Learned estimates of DFT results for materials that may not exist:

With an ML model of a learned potential, we obtain for Si0.71Al0.29O1.855 glass a density of 2.3 g/cm³.
Calculations on Si0.67Sr0.33OxNy glass (N/(N+O) = 0.12) with an ML model of a learned potential yield a density of 3.2 g/cm³.
Calculations on Si0.49Al0.4Sc0.11O1.745 glass with an ML model of a learned potential yield a density of 2.6 g/cm³.
Calculations on Si0.47La0.35Mg0.18OxNy glass (N/(N+O) = 0.2) with an ML model of a learned potential yield a density of 4.3 g/cm³.
Calculations on Ga8Ge19S28Sb33Te12 glass with an ML model of a learned potential yield a density of 4.9 g/cm³.
With an ML model of a learned potential, we obtain for Al0.57Si0.38Ba0.05OxNy glass (N/(N+O) = 0.15) a density of 2.9 g/cm³.
Calculations on La0.54Si0.34Ti0.12OxNy glass (N/(N+O) = 0.36) with an ML model of a learned potential yield a density of 5.1 g/cm³.
With an ML model of a learned potential, we obtain for amorphous Si73Sr20Y7 oxynitride with 20% N a density of 3.1 g/cm³.